{"formula": "C4H7CuNO5", "sg": "P21/c", "case": "O vacancy", "xc": "ML-r2SCAN with HSE06 band edges", "remark": "further charges may be stable", "transition level ε(0/-) measured from the VBM [eV]": 3.71}
{"formula": "MgGeP2", "sg": "I-42d", "case": "Li on Mg's site", "xc": "ML-DD-RSH-CAM", "remark": "further charges may be stable", "transition level ε(0/-) measured from the VBM [eV]": 0.14}
{"formula": "PtS", "sg": "P42/m", "case": "P on S's site", "xc": "ML-r2SCAN with HSE06 band edges", "remark": "further charges may be stable", "transition level ε(0/-) measured from the VBM [eV]": 0.20}
{"formula": "cubic calcium indate", "sg": "Fd-3m", "case": "N atom occupying an O lattice site", "xc": "ML-r2SCAN with HSE06 band edges", "remark": "further charges may be stable", "transition level ε(0/-) measured from the VBM [eV]": 2.14}
{"formula": "triclinic antimony thiophosphate", "sg": "P-1", "case": "As atom occupying a S lattice site", "xc": "ML-r2SCAN+rVV10 with HSE06 band edges", "remark": "further charges may be stable", "transition level ε(0/-) measured from the VBM [eV]": 1.06}
{"formula": "triclinic In5FeCuSe5S5", "sg": "P-1", "case": "P atom occupying a S lattice site", "xc": "ML-r2SCAN with HSE06 band edges", "remark": "further charges may be stable", "transition level ε(0/-) measured from the VBM [eV]": 0.65}
{"formula": "SbCuS2", "sg": "Pnma", "case": "Sb on S's site", "xc": "ML-r2SCAN+rVV10 with HSE06 band edges", "remark": "further charges may be stable", "transition level ε(0/-) measured from the VBM [eV]": 0.32}
{"formula": "hexagonal aluminum nitride", "sg": "P63mc", "case": "Be atom occupying an Al lattice site", "xc": "ML-HSE06", "remark": "further charges may be stable", "transition level ε(0/-) measured from the VBM [eV]": 0.92}
{"formula": "monoclinic Ag2MoTe4O12", "sg": "C2/c", "case": "Ni atom occupying a Mo lattice site", "xc": "ML-HSE06", "remark": "further charges may be stable", "transition level ε(0/-) measured from the VBM [eV]": 0.58}
{"formula": "monoclinic Ca2TiO4", "sg": "P21/c", "case": "vanadium atom occupying a Ti lattice site", "xc": "ML-HSE06", "remark": "further charges may be stable", "transition level ε(0/-) measured from the VBM [eV]": 4.58}
{"formula": "cubic AgGa5S8", "sg": "F-43m", "case": "N atom occupying a S lattice site", "xc": "ML-r2SCAN with HSE06 band edges", "remark": "further charges may be stable", "transition level ε(0/-) measured from the VBM [eV]": 0.27}
{"formula": "hexagonal Si3TeSe2S3", "sg": "P-62c", "case": "vacant S site", "xc": "ML-DD-RSH-CAM", "remark": "further charges may be stable", "transition level ε(0/-) measured from the VBM [eV]": 2.85}
{"formula": "triclinic RbSbS2", "sg": "P-1", "case": "C atom occupying a Sb lattice site", "xc": "ML-r2SCAN+rVV10 with HSE06 band edges", "remark": "further charges may be stable", "transition level ε(0/-) measured from the VBM [eV]": 1.18}
{"formula": "MgTa2N4", "sg": "P63mc", "case": "Mg on N's site", "xc": "ML-HSE06", "remark": "further charges may be stable", "transition level ε(0/-) measured from the VBM [eV]": 1.99}
{"formula": "Ba3Sn2P4", "sg": "P21/c", "case": "C on P's site", "xc": "ML-HSE06", "remark": "further charges may be stable", "transition level ε(0/-) measured from the VBM [eV]": 0.50}
{"formula": "cubic ordered In0.25Ga0.75N", "sg": "P-43m", "case": "Mg atom occupying an In lattice site", "xc": "ML-r2SCAN with HSE06 band edges", "remark": "further charges may be stable", "transition level ε(0/-) measured from the VBM [eV]": 0.25}
{"formula": "Y3IrO6", "sg": "R-3", "case": "N on O's site", "xc": "ML-r2SCAN with HSE06 band edges", "remark": "further charges may be stable", "transition level ε(0/-) measured from the VBM [eV]": 0.95}
{"formula": "orthorhombic Li2Mg2(SO4)3", "sg": "Pbcn", "case": "C atom occupying an O lattice site", "xc": "ML-HSE06", "remark": "further charges may be stable", "transition level ε(0/-) measured from the VBM [eV]": 4.89}
{"formula": "triclinic CsSnS3", "sg": "P-1", "case": "Cs-on-S antisite", "xc": "ML-r2SCAN with HSE06 band edges", "remark": "further charges may be stable", "transition level ε(0/-) measured from the VBM [eV]": 1.86}
{"formula": "tetragonal LaBeAsO", "sg": "P4/nmm", "case": "Se atom occupying an As lattice site", "xc": "ML-DD-RSH-CAM", "remark": "further charges may be stable", "transition level ε(0/-) measured from the VBM [eV]": 1.80}
{"formula": "YCuOSe", "sg": "P4/nmm", "case": "Se vacancy", "xc": "ML-r2SCAN with HSE06 band edges", "remark": "further charges may be stable", "transition level ε(0/-) measured from the VBM [eV]": 2.08}
{"formula": "trigonal B22P3SeS3", "sg": "P-3m1", "case": "N atom occupying a S lattice site", "xc": "ML-r2SCAN with HSE06 band edges", "remark": "further charges may be stable", "transition level ε(0/-) measured from the VBM [eV]": 1.04}
{"formula": "GeTe", "sg": "R3m", "case": "N on Te's site", "xc": "ML-r2SCAN+rVV10 with HSE06 band edges", "remark": "further charges may be stable", "transition level ε(0/-) measured from the VBM [eV]": 0.00}
{"formula": "triclinic ruthenium tetraphosphide", "sg": "P-1", "case": "Ge atom occupying a P lattice site", "xc": "ML-r2SCAN with HSE06 band edges", "remark": "further charges may be stable", "transition level ε(0/-) measured from the VBM [eV]": 0.29}
{"formula": "SiO2", "sg": "Pbca", "case": "P on Si's site", "xc": "ML-HSE06", "remark": "further charges may be stable", "transition level ε(0/-) measured from the VBM [eV]": 5.99}
{"formula": "orthorhombic sodium monophosphide", "sg": "P212121", "case": "S atom occupying a P lattice site", "xc": "ML-HSE06", "remark": "further charges may be stable", "transition level ε(0/-) measured from the VBM [eV]": 0.99}
{"formula": "GeSiS3", "sg": "P21/c", "case": "Al on Ge's site", "xc": "ML-r2SCAN+rVV10 with HSE06 band edges", "remark": "further charges may be stable", "transition level ε(0/-) measured from the VBM [eV]": 1.86}
{"formula": "orthorhombic AgBi2InS5", "sg": "Cmc21", "case": "Ni atom occupying an In lattice site", "xc": "ML-r2SCAN with HSE06 band edges", "remark": "further charges may be stable", "transition level ε(0/-) measured from the VBM [eV]": 0.29}
{"formula": "tetragonal CaSnSb2", "sg": "I-42d", "case": "Fe atom occupying a Sn lattice site", "xc": "ML-r2SCAN+rVV10 with HSE06 band edges", "remark": "further charges may be stable", "transition level ε(0/-) measured from the VBM [eV]": 0.15}
{"formula": "BaAl4O7", "sg": "Pmn21", "case": "K on Ba's site", "xc": "ML-HSE06", "remark": "further charges may be stable", "transition level ε(0/-) measured from the VBM [eV]": 0.82}
{"formula": "2H β-copper thiocyanate", "case": "Se atom occupying a N lattice site", "xc": "ML-r2SCAN with HSE06 band edges", "remark": "further charges may be stable", "transition level ε(0/-) measured from the VBM [eV]": 1.42}
{"formula": "monoclinic Cd3Se2S", "sg": "Cc", "case": "Li atom occupying a Cd lattice site", "xc": "ML-r2SCAN+rVV10 with HSE06 band edges", "remark": "further charges may be stable", "transition level ε(0/-) measured from the VBM [eV]": 0.09}